Estimates from a network trained on simulations for possibly hypothetical materials (not first-principles results):

ML-r2SCAN+rVV10 predicts that MoSi2(101) [I4/mmm] on a SiO2(110) [I-42d] substrate has a shortest interatomic distance across the interface of 1.65 Å.
ML-r2SCAN+rVV10 predicts that Pd13Te3(100) [Fd-3m] on a HfGeO4(001) [I4_1/a] substrate has a shortest interatomic distance across the interface of 2.21 Å.
ML-r2SCAN+rVV10 predicts that Ta4AlC3(0001) [P6_3/mmc] on a ZrB12(100) [Fm-3m] substrate has a shortest interatomic distance across the interface of 2.22 Å.
ML-r2SCAN+rVV10 gives ZrH2(101) [I4/mmm] on an InAs(100) [F-43m] substrate a shortest interatomic distance across the interface of 2.45 Å.
ML-r2SCAN+rVV10 gives BaSiO3(001) [P2_12_12_1] on a SrSnO3(010) [Pnma] substrate a shortest interatomic distance across the interface of 2.12 Å.
ML-r2SCAN+rVV10 predicts that MgTiO3(10-14) [R-3] on an Au(110) [Fm-3m] substrate has a shortest interatomic distance across the interface of 2.21 Å.
ML-r2SCAN+rVV10 gives P4/nmm LaOF(001) on Fm-3m Li2Te(111) a shortest interatomic distance across the interface of 1.80 Å.
ML-r2SCAN+rVV10 gives NaI(100) [Fm-3m] on an AgScSe2(10-10) [P-3m1] substrate a shortest interatomic distance across the interface of 2.84 Å.
ML-r2SCAN+rVV10 predicts that ZrRu(111) [Pm-3m] on a Nb5Si3(101) [I4/mcm] substrate has a shortest interatomic distance across the interface of 2.40 Å.
ML-r2SCAN+rVV10 gives Co2B(101) [I4/mcm] on a ScAlN2(100) [Pmc2_1] [wurtzite (11-20)] substrate a shortest interatomic distance across the interface of 1.83 Å.
ML-r2SCAN+rVV10 predicts that Sr3P2O8(01-12) [R-3m] on a SrCuAs(11-20) [P6_3/mmc] substrate, fit 3 has a shortest interatomic distance across the interface of 2.11 Å.
ML-r2SCAN+rVV10 predicts that Ag2O(110) [Pn-3m] on a ZnGeP2(110) [I-42d] substrate has a shortest interatomic distance across the interface of 1.73 Å.
ML-r2SCAN+rVV10 predicts that Sr3Sn2O7(100) [Cmcm] on a CuSe2(101) [Pnnm] substrate has a shortest interatomic distance across the interface of 2.44 Å.
ML-r2SCAN+rVV10 gives Hf5Ge3(0001) [P6_3/mcm] on a GaN(11-20) [P6_3mc] substrate a shortest interatomic distance across the interface of 2.07 Å.
ML-r2SCAN+rVV10 predicts that Cr2AlC(0001) [P6_3/mmc] on a BaTiO3(100) [P4mm] substrate has a shortest interatomic distance across the interface of 1.94 Å.
ML-r2SCAN+rVV10 gives CsF(100) [Fm-3m] on a Sr2Ta2O7(010) [Cmcm] substrate a shortest interatomic distance across the interface of 2.48 Å.